# A fitted model's guesses for real and hypothetical materials

ML-r2SCAN with hybrid band edges predicts that amorphous Hf0.9Al0.1O1.67N0.19 on 4H-SiC (remark: a learned potential made the glass; this method failed a lab check) has a CBO (insulator relative to the semiconductor) of 0.68 eV. ML-r2SCAN with hybrid band edges predicts that an a-B0.5Ga0.5O0.91N0.39 gate dielectric on 4H-SiC (remark: a learned potential made the glass; this method failed a lab check) has a CBO (insulator relative to the semiconductor) of 0.66 eV. ML-r2SCAN with hybrid band edges gives an a-Zr0.6Si0.4O2 gate dielectric on 4H-SiC (remark: a learned potential made the glass; this method failed a lab check) a CBO (insulator relative to the semiconductor) of 1.13 eV. ML-r2SCAN with hybrid band edges predicts that an a-Er0.7Hf0.3O1.65 gate dielectric on silicon (remark: a learned potential made the glass; this method failed a lab check; 4f levels left out) has a CBO (insulator relative to the semiconductor) of 1.64 eV.